Surrogate-model predictions

Q: What does ML-estimated HSE06 give for a nearest-neighbor Ni_Y–Sn_Y pair in bixbyite yttrium(III) oxide?
A: The binding energy (positive if they attract) (Ni_Y(+1) + Sn_Y(+1) → Ni_Y–Sn_Y(+2)) is 0.15 eV.